Machine-learning estimates, not calculations

| compound | method | remark | work of separation [J/m²] |
|---|---|---|---|
| tetragonal Mo3B2(100)/MoSi2-type TaNi2(001) interface | estimated r2SCAN+rVV10 | - | 5.38 |
| rhombohedral Ge4As2Te7(0001)/orthorhombic Cs2Se3(110) interface | estimated r2SCAN+rVV10 | - | 0.26 |
| Fm-3m YH2(111) on P-3m1 HfS2(0001) | estimated r2SCAN+rVV10 | this method failed a lab check: work of separation | 1.54 |
| L12 ScRh3(100)/CsCl-type TmTl(110) interface | estimated r2SCAN+rVV10 | - | 3.83 |
| B2 TiTc(110)/tetragonal FePd(001) interface | estimated r2SCAN+rVV10 | - | 5.09 |
| hexagonal TiB2(10-11)/tetragonal NbPd3(112) interface | estimated r2SCAN+rVV10 | - | 3.63 |
| hexagonal NiAs(10-11)/orthorhombic GeSe(100) interface | estimated r2SCAN+rVV10 | this method failed a lab check: work of separation | 1.12 |
| tetragonal TiSb2(110)/hexagonal Dy(0001) interface | estimated r2SCAN+rVV10 | - | 2.49 |
| tetragonal YSi2(103)/fcc Rh(110) interface | estimated r2SCAN+rVV10 | - | 4.77 |
| Cmcm TiSi2(021) on P63/mmc NiSb(10-10) | estimated r2SCAN+rVV10 | - | 1.74 |
| trigonal IrGe4(0001)/orthorhombic Pd7Se4(110) interface | estimated r2SCAN+rVV10 | - | 2.44 |
| cubic Cu3TaS4(110)/β-Ba2TiO4(10-1) interface | estimated r2SCAN+rVV10 | - | 1.02 |
| fcc Au(110)/orthorhombic Ba2ZnSb2(010) interface | estimated r2SCAN+rVV10 | this method failed a lab check: work of separation | 1.52 |
| rhombohedral PdCoO2(01-15)/hexagonal Sm(0001) interface | estimated r2SCAN+rVV10 | - | 4.6 |
| cubic Mo3Ge(100)/hexagonal Ti3Se4(11-20) interface | estimated r2SCAN+rVV10 | - | 1.81 |
| β-YF3-type YF3(111) covered by Bi(0001) | estimated r2SCAN+rVV10 | this method failed a lab check: a work of adhesion's change between two substrates | 0.28 |